A fitted model's guesses for possibly hypothetical materials (not simulated directly):

Compound, Space group, Theory, Remark, Result
Al₂BiW(112) slab, I4/mmm, ML-r²SCAN, -, adsorption energy of Cl by r2SCAN -1.59 eV
GeHfNb₂(023) slab, Cmcm, ML-PBEsol, -, work function 4.12 eV
Hf-terminated SrHfO₃(010) (orthorhombic perovskite structure) with a Na(110) overlayer, -, ML-r²SCAN+rVV10 with HSE06 band edges, -, electron barrier 0.89 eV
monolayer TiS₃/Ru(101̄0) interface, -, ML-r²SCAN+rVV10 with HSE06 band edges, this method failed a lab check, electron barrier 0.05 eV